# Machine-learning estimates (not calculations)

## Ba3RhAg in P-3m1
ML-r²SCAN results
imaginary part of the interband dielectric function at 1.25 eV: 15

## EuAg4Ba8 in I4/mmm
ML-r²SCAN results
imaginary part of the interband dielectric function at 1.25 eV: 20

## NbNi2Rh in Pmmn
ML-r²SCAN results
imaginary part of the interband dielectric function at 1.25 eV: 42

## Sc6Fe7Sn2Pt24 in P4mm
ML-r²SCAN results
imaginary part of the interband dielectric function at 1.25 eV: 37

## Ni2RuB2 in Cmmm
ML-r²SCAN results
imaginary part of the interband dielectric function at 1.25 eV: 32

## ZrZn2Ru in P4/mmm
ML-r²SCAN results
imaginary part of the interband dielectric function at 1.25 eV: 22

## Rh8Sb in I4/mmm
ML-r²SCAN results
imaginary part of the interband dielectric function at 1.25 eV: 59

## V5Zn4Ir in P4/mmm
ML-r²SCAN results
imaginary part of the interband dielectric function at 1.25 eV: 32

## Ti4VNb in Cmmm
ML-r²SCAN results
imaginary part of the interband dielectric function at 1.25 eV: 32

## BaRh3 in Pm-3m
ML-r²SCAN results
imaginary part of the interband dielectric function at 1.25 eV: 37

## Mg5Cr4Co7NiW6 in P4/mmm
ML-r²SCAN results
imaginary part of the interband dielectric function at 1.25 eV: 36

## SrOs2Bi2 in C2/m
ML-r²SCAN results
imaginary part of the interband dielectric function at 1.25 eV: 16

## Rh4Pt3La in C2/m
ML-r²SCAN results
imaginary part of the interband dielectric function at 1.25 eV: 49

## Ag2Mn3Se6 in C2/m
ML-r²SCAN results
imaginary part of the interband dielectric function at 1.25 eV: 13

## Sr3Zn4Cr3Rh14 in R3m
ML-r²SCAN results
imaginary part of the interband dielectric function at 1.25 eV: 47

## La5Sc2Zn4Pt5Au2 in Amm2
ML-r²SCAN results
imaginary part of the interband dielectric function at 1.25 eV: 26

## Ru2AgGa9 in P4/mmm
ML-r²SCAN results
imaginary part of the interband dielectric function at 1.25 eV: 25

## Zr6CuGa2 in P-62m
ML-r²SCAN results
imaginary part of the interband dielectric function at 1.25 eV: 23

## Zn6Ni27IrPt2 in P4/mmm
ML-r²SCAN results
imaginary part of the interband dielectric function at 1.25 eV: 41

## TaWTi14 in C2
ML-r²SCAN results
imaginary part of the interband dielectric function at 1.25 eV: 37

## Ga4Cu5Ag in P4/mmm
ML-r²SCAN results
imaginary part of the interband dielectric function at 1.25 eV: 24

## GeTaGaFe in F-43m
ML-r²SCAN results
imaginary part of the interband dielectric function at 1.25 eV: 36

## CaBeC in C2/m
ML-r²SCAN results
imaginary part of the interband dielectric function at 1.25 eV: 8

## Pd9Ga2Sb in P4/mmm
ML-r²SCAN results
imaginary part of the interband dielectric function at 1.25 eV: 42

## BaMn3Ge2 in P6_3/mmc
ML-r²SCAN results
imaginary part of the interband dielectric function at 1.25 eV: 14

## Ba8IrAl2Sb in P2/m
ML-r²SCAN results
imaginary part of the interband dielectric function at 1.25 eV: 15

## Sr3Zn11 in Immm
ML-r²SCAN results
imaginary part of the interband dielectric function at 1.25 eV: 34

## Pt3Al2S2 in R-3m
ML-r²SCAN results
imaginary part of the interband dielectric function at 1.25 eV: 20

## ScHfRu2 in Fm-3m
ML-r²SCAN results
imaginary part of the interband dielectric function at 1.25 eV: 8

## Cu7Ni3Ag4Au2 in Immm
ML-r²SCAN results
imaginary part of the interband dielectric function at 1.25 eV: 21

## AcScS2 in Pm
ML-r2SCAN+rVV10 results
imaginary part of the interband dielectric function at 1.25 eV: 14

## ZnCo6B7 in Pm
ML-r²SCAN results
imaginary part of the interband dielectric function at 1.25 eV: 31